Machine-learning estimates, not calculations

Crystal & Symmetry & System & Theory & Remark & Result \\
\hline
HfO2 & Pca21 & Li on Hf's site next to Na on Hf's site & ML-estimated HSE06 & shallow levels aren't counted & (2−/4−) level relative to the valence band maximum 2.01 eV \\
bixbyite In2O3 & Ia-3 & La on In's site next to S on O's site & estimated HSE06 & shallow levels aren't counted & (2+/0) level relative to the valence band maximum 1.68 eV \\
α-aluminum oxide & - & nearest-neighbor B$_{\mathrm{Al}}$–Ga$_{\mathrm{Al}}$ pair & estimated HSE06 & shallow levels aren't counted & (2+/+) level relative to the valence band maximum 0.29 eV \\
CuAu-I ordered InGaAs2 & P-4m2 & Zr on In's site next to a vacancy of In, an ordered alloy & ML-predicted HSE06 & shallow levels aren't counted & (0/−) level relative to the valence band maximum 0.19 eV \\
4H-silicon carbide & - & pair made of palladium substituting for silicon and vanadium substituting for silicon & ML-predicted HSE06 & shallow levels aren't counted & (2−/3−) level relative to the valence band maximum 2.99 eV \\
ZB gallium arsenide & - & nearest-neighbor Ta$_{\mathrm{Ga}}$–Li$_{\mathrm{i}}$ pair & ML-predicted HSE06 & shallow levels aren't counted & (3+/2+) level relative to the valence band maximum 0.3 eV \\
beta-Si3N4 & P63/m & Na on Si's site next to Nb on Si's site & ML-HSE06 & shallow levels aren't counted & (3−/4−) level relative to the valence band maximum 5.7 eV \\
zinc-blende SiGe & - & nearest-neighbor Be$_{\mathrm{Si}}$–V$_{\mathrm{Ge}}$ pair, an ordered alloy & estimated HSE06 & shallow levels aren't counted & (−/2−) level relative to the valence band maximum 0.39 eV \\
cubic diamond (carbon) & - & pair made of a substitutional phosphorus dopant and vanadium in an interstitial position & surrogate HSE06 & shallow levels aren't counted & (2+/+) level relative to the valence band maximum 2.18 eV \\
wurtzite gallium nitride & - & pair made of germanium substituting for gallium and vanadium in an interstitial position & surrogate HSE06 & shallow levels aren't counted & (4+/3+) level relative to the valence band maximum 0.76 eV \\
wurtzite aluminum nitride & P6$_3$mc & nearest-neighbor Mo$_{\mathrm{Al}}$–V$_{\mathrm{N}}$ pair & ML-estimated HSE06 & shallow levels aren't counted & (+/0) level relative to the valence band maximum 3.09 eV \\
BN & F-43m & C on N's site next to Sc on B's site & ML-predicted HSE06 & shallow levels aren't counted & (+/0) level relative to the valence band maximum 0.71 eV \\